Estimates from a network trained on simulations for known or invented materials

hexagonal MgMn4Bi16Rh15(10-11) surface (space group P-6m2) by ML-RPBE -> adsorption energy of CO by RPBE -1.59 eV
rhombohedral Hf6Ru2Rh(01-12) surface (space group R-3) by ML-RPBE -> adsorption energy of C by RPBE 0.94 eV
trigonal Fe2SnGe(10-10) surface (space group P-3m1) by ML-RPBE -> adsorption energy of CO by RPBE -1.24 eV
rhombohedral BaMg3(CO3)4(02-21) surface (space group R32) by an ML model of the study of adsorption in HSE06+D4 (starting from r2SCAN's structures) -> adsorption energy of CH3 by HSE06+D4 1.48 eV
Sc2MoTc3 (space group P63/mmc), (0001) surface by ML-r2SCAN meta-GGA -> adsorption energy of H by r2SCAN -0.84 eV
Ta3Sc4C3 (space group P-3m1), (01-11) surface by ML-RPBE -> adsorption energy of H by RPBE -1.15 eV
L12 VIr3(111) surface by ML-r2SCAN meta-GGA -> adsorption energy of NH3 by r2SCAN -1.27 eV
tetragonal MnPt12Sn3(100) surface (space group P4/mmm) by ML-r2SCAN meta-GGA -> adsorption energy of C by r2SCAN 2.10 eV
monoclinic La4RuPd2(111) surface (space group C2/m) by ML-r2SCAN meta-GGA -> adsorption energy of F by r2SCAN -2.95 eV
cubic Pd3Zn(211) surface (space group Pm-3n) by ML-RPBE -> adsorption energy of CO by RPBE -1.56 eV
ZnO (space group P3m1), (0001) surface by ML-r2SCAN meta-GGA -> adsorption energy of COOH by r2SCAN -0.53 eV
CaSr5Ag6 (space group Cmmm), (010) surface by ML-r2SCAN meta-GGA -> adsorption energy of H2O by r2SCAN -0.79 eV